Output of a DFT surrogate:

[an ML model of a dielectric-dependent hybrid + SOC] β-AlGaO3/β-In0.5Al1.5O3 interface on a (−201) β-Ga2O3 substrate (remark: this method failed a lab check): electron barrier from the first layer into the second = 0.17 eV
[an ML model of a dielectric-dependent hybrid + SOC] β-Ga2O3/β-AlGa0.75In0.25O3 interface on a (010) β-Al0.5Ga1.5O3 substrate (remark: this method failed a lab check): electron barrier from the first layer into the second = 0.61 eV
[an ML model of a dielectric-dependent hybrid + SOC] β-Al0.25In0.25Ga1.5O3/β-Ga1.25Al0.75O3 interface on a (−201) β-Al0.75Ga1.25O3 substrate (remark: this method failed a lab check): electron barrier from the first layer into the second = 0.54 eV
[an ML model of a dielectric-dependent hybrid + SOC] β-In0.25Al0.75GaO3/β-Ga1.25Al0.75O3 interface on a (010) β-Al0.25In0.25Ga1.5O3 substrate (remark: this method failed a lab check): electron barrier from the first layer into the second = 0.22 eV
[an ML model of a dielectric-dependent hybrid + SOC] LaIn0.75Sc0.25O3/lead metastannate interface on a (001) BiScO3 substrate (remark: this method failed a lab check): electron barrier from the first layer into the second = -2.02 eV
[an ML model of a dielectric-dependent hybrid + SOC] β-Ga1.5Al0.5O3/β-In0.25Al0.75GaO3 interface on a (−201) β-Al1.25In0.5Ga0.25Te3 substrate (remark: this method failed a lab check): electron barrier from the first layer into the second = 0.21 eV
[an ML model of a dielectric-dependent hybrid + SOC] strontium stannate/K0.5Ag0.5Nb0.75Sb0.25O3 interface on a (001) NdGaO3 substrate (remark: this method failed a lab check): electron barrier from the first layer into the second = -1.10 eV
[an ML model of a dielectric-dependent hybrid + SOC] PbTi0.75Zr0.25O3/SrTi0.25Sn0.75O3 interface on a (001) Ba0.5Pb0.5TiO3 substrate (remark: this method failed a lab check): electron barrier from the first layer into the second = 1.40 eV
[an ML model of a dielectric-dependent hybrid + SOC] β-In0.25Ga1.75O3/β-AlGaO3 on β-In0.25Ga1.75O3(010) (remark: this method failed a lab check): electron barrier from the first layer into the second = 1.21 eV
[an ML model of a dielectric-dependent hybrid + SOC] potassium tantalate/NaSb0.75Ta0.25O3 interface on a (001) SrTiO3 substrate (remark: this method failed a lab check): electron barrier from the first layer into the second = 0.07 eV
[an ML model of a dielectric-dependent hybrid + SOC] β-Ga1.75In0.25O3/β-Al0.25In0.25Ga1.5O3 interface on a (010) β-Al1.25In0.25Ga0.5O3 substrate (remark: this method failed a lab check): electron barrier from the first layer into the second = 0.24 eV
[an ML model of a dielectric-dependent hybrid + SOC] BaSnO3/Sr0.5Pb0.5TiO3 on AgTaO3(001) (remark: this method failed a lab check): electron barrier from the first layer into the second = 0.56 eV
[an ML model of a dielectric-dependent hybrid + SOC] SrTi0.5Zr0.5O3/CaTi0.5Zr0.5O3 interface on a (001) Ba0.5Pb0.5TiO3 substrate (remark: this method failed a lab check): electron barrier from the first layer into the second = 0.06 eV
[an ML model of a dielectric-dependent hybrid + SOC] Ag0.5K0.5NbO3/Pb0.5Sr0.5HfO3 interface on a (001) SrTiO3 substrate (remark: this method failed a lab check): electron barrier from the first layer into the second = 1.79 eV
[an ML model of a dielectric-dependent hybrid + SOC] SrTiO3/SrSnO3 on Sr0.5Ca0.5Zr0.75Ti0.25O3(001) (remark: this method failed a lab check): electron barrier from the first layer into the second = 0.07 eV
[an ML model of a dielectric-dependent hybrid + SOC] potassium niobate/Ag0.5K0.5NbO3 interface on a (001) SrZrO3 substrate (remark: this method failed a lab check): electron barrier from the first layer into the second = 0.03 eV